Output of a DFT surrogate for materials that may not exist (not first-principles results)

Task: estimate the ML-DFT-r2SCAN result for BiMo2WNb4 (No. 6).
Answer: elastic shear modulus 72 GPa

Task: estimate the ML-DFT-r2SCAN result for GaPd6Se2 (No. 107).
Answer: bulk modulus K 118 GPa

Q: What does ML-HSE06+SOC give for the InSb0.4375P0.5625/Al0.75In0.25Sb heterojunction (substrate: AlAs0.6875Sb0.3125(110)) (remark: this method failed a lab check)?
A: The valence band offset E_v(InP0.5625Sb0.4375) − E_v(In0.25Al0.75Sb) is -0.21 eV.

Q: What does ML-HSE06+SOC give for AlAs0.4375P0.5625/In0.625Al0.375P on GaAs0.1875P0.8125(110) (remark: this method failed a lab check)?
A: The valence band offset E_v(AlAs0.4375P0.5625) − E_v(In0.625Al0.375P) is -0.33 eV.

Q: What does ML-DFT-r2SCAN give for Ba2GdZn7Sb2Pt5 (No. 29)?
A: The ω_p is 3.02 eV.

Q: What does ML-r2SCAN+U give for SrFeS2O8 (No. 2)?
A: The m_e* is 25.9 m0.

Q: What does ML-r2SCAN+rVV10 give for monolayer GaS on Hf(0001)?
A: The ideal work of separation (unrelaxed) is 5.47 J/m2.

Q: What does an ML model of the study of a defect (r2SCAN, against HSE06's band edges) give for iron substituting for boron in BP (No. 216) (remark: further charges may be stable)?
A: The defect formation energy for a midgap Fermi level, minimized over the allowed atomic chemical potentials is 2.80 eV.

Task: estimate the ML-r2SCAN+rVV10 result for a-Ge56As23Te21 (remark: a learned potential made the glass).
Answer: energy of formation from the elements 0.12 eV/atom

Task: estimate the ML-r2SCAN+rVV10 with HSE06 band edges result for Nd2O3(01-11) with an InAs(110) overlayer (remark: 4f levels left out).
Answer: valence band offset E_v(InAs) − E_v(Nd2O3) 2.26 eV

Q: What does ML-DFT-r2SCAN give for Au3W11CrNb (No. 21)?
A: The room-temperature resistivity is 23.2 μΩ-cm.

Q: What does ML-DFT-r2SCAN give for CaLaSb4Os3Pt (No. 115)?
A: The enthalpy of formation is -0.43 eV/atom.